Estimated by a model fitted to DFT

When As on Ge's site next to Se on O's site in rutile GeO2 is calculated with ML-predicted HSE06, the binding energy (positive if they attract) (As_Ge(+1) + Se_O(+2) → As_Ge–Se_O(+3)) is -0.59 eV.
When a complex of a C_Ge substitution and an extra, interstitial Be atom in germanium is calculated with ML-HSE06, the pair binding energy at total charge 0 is 0.95 eV.
When substitutional rhenium on the gallium sublattice beside an iron atom occupying a gallium site in hexagonal GaN is calculated with ML-HSE06 (remark: shallow levels aren't counted), the transition level for +2/+1 relative to the VBM is 1.34 eV.
When Nb on the B site paired with interstitial Na in BN (F-43m) is calculated with surrogate HSE06, the binding energy (positive if they attract) (Nb_B(0) + Na_i(+1) → Nb_B–Na_i(+1)) is 0.88 eV.
We ran ML-HSE06 on As at a Hf site paired with a N interstitial in monoclinic HfO2 and found that its binding energy, neutral complex from neutral partners is 2.29 eV.
When the As_Al-Mg_Al pair in θ-Al2O3 (C2/m) is calculated with surrogate HSE06 (remark: shallow levels aren't counted), the transition level above valence band (+1/0) is 3.69 eV.
When one Zr atom in place of a host Sc atom directly beside Co at an interstitial site in cubic Sc2O3 (Ia-3) is calculated with ML-HSE06 (remark: shallow levels aren't counted), the E(+3/+2) − E_VBM is 2.44 eV.
We ran estimated HSE06 on the Ge_Si-H_i complex in 4H-SiC (P63mc) and found that its Fermi-level-dependent binding energy at the conduction band's bottom is -0.02 eV.
We ran ML-r2SCAN on the Bi interstitial carrying total charge +5 in Hf0.5Zr0.5O2 in hafnia's polar orthorhombic form, with Hf and Zr in alternate (001) planes and found that its kinetic barrier to long-range diffusion is 2.61 eV.
We ran surrogate HSE06 on the 1NN complex of Mn occupying one Al site with a single P atom replacing Al in 2H-AlN (remark: shallow levels aren't counted) and found that its distance of the +2/+1 level below the conduction band is 4.39 eV.
When Al occupying one Sn site as a nearest neighbour of a single Cu atom replacing Sn in rutile SnO2 is calculated with ML-estimated HSE06 (remark: shallow levels aren't counted), the transition level above valence band (-3/-4) is 2.82 eV.
We ran surrogate HSE06 on interstitial Cl beside a S_O substitution in monoclinic ZrO2 (P21/c) and found that its binding energy (positive if they attract) (Fermi level at the host's own trapped hole's level) is -0.59 eV.